Machine-learning estimates, not calculations

1. Cmcm YSi(010) on P-4m2 Ga2AsP(100) [zincblende (110)]: estimated r2SCAN+rVV10 (remark: this method failed a lab check: work of separation) separation work 1.57 J m⁻²
2. P6/mmm FeSn(0001) on Fdd2 Ag2O3(010): estimated r2SCAN+rVV10 (remark: this method failed a lab check: work of separation) separation work 6.49 J m⁻²
3. copper(100) grown on lithium phosphate (100): estimated r2SCAN+rVV10 (remark: this method failed a lab check: work of separation) separation work 0.58 J m⁻²
4. hafnium ditelluride (0001) grown on platinum digermanide (110): estimated r2SCAN+rVV10 separation work 0.37 J m⁻²
5. silver copper sulfide (110) grown on cobalt(II,III) oxide (100): estimated r2SCAN+rVV10 separation work 1.68 J m⁻²
6. platinum(100) grown on MgSe2(110): estimated r2SCAN+rVV10 (remark: this method failed a lab check: work of separation) separation work 2.39 J m⁻²
7. Pd7Se4(100) grown on Sr3SnO(100): estimated r2SCAN+rVV10 separation work 2.24 J m⁻²
8. Y2BiO2(001) grown on La2BiO2(101): estimated r2SCAN+rVV10 separation work 1.99 J m⁻²
9. hafnium diboride (10-11) grown on bismuth(01-12): estimated r2SCAN+rVV10 separation work 1.76 J m⁻²
10. thorium oxytelluride (001) grown on lithium fluoride (100): estimated r2SCAN+rVV10 separation work 0.24 J m⁻²
11. NbGa3(112) grown on copper aluminum disulfide (110): estimated r2SCAN+rVV10 (remark: this method failed a lab check: work of separation) separation work 1.2 J m⁻²
12. Fm-3m ZrN(100) on Pm-3m ScAl3(100): estimated r2SCAN+rVV10 separation work 1.77 J m⁻²
13. Ta5B6(111) grown on Sr2Nb5O9(001): estimated r2SCAN+rVV10 separation work 1.91 J m⁻²
14. P63/mmc Tb(10-11) on R-3m RbLuO2(10-14): estimated r2SCAN+rVV10 (remark: this method failed a lab check: work of separation) separation work 1.04 J m⁻²
15. Hf2Ge(211) grown on Ti2GaN(0001): estimated r2SCAN+rVV10 separation work 4.12 J m⁻²
16. hexagonal molybdenum disulfide (0001) grown on cadmium telluride (111)B: estimated r2SCAN+rVV10 separation work 0.25 J m⁻²
17. CuPd(110) on GeO2(100) (rutile structure): estimated r2SCAN+rVV10 (remark: this method failed a lab check: a work of adhesion's change between two substrates) ideal work of separation (W_sep) 0.85 J m⁻²
18. AlInAs2(112) [zincblende (110)] grown on ceria(111): estimated r2SCAN+rVV10 separation work 0.97 J m⁻²
19. PdCoO2(0001) grown on Cu3Al(001): estimated r2SCAN+rVV10 separation work 4.72 J m⁻²
20. Im-3m W(110) on R-3m RbHoSe2(0001): estimated r2SCAN+rVV10 (remark: this method failed a lab check: work of separation) separation work 0.33 J m⁻²
21. P6/mmm ThNi2(0001) on Pm-3m LaCd(111): estimated r2SCAN+rVV10 separation work 3.21 J m⁻²
22. chromium(100) grown on vanadium monoboride (010): estimated r2SCAN+rVV10 separation work 6.68 J m⁻²
23. lithium niobite (0001) grown on Ca4As2O(001): estimated r2SCAN+rVV10 separation work 0.99 J m⁻²
24. I41/amd Mo2N(100) on Fm-3m ErAs(100): estimated r2SCAN+rVV10 separation work 2.27 J m⁻²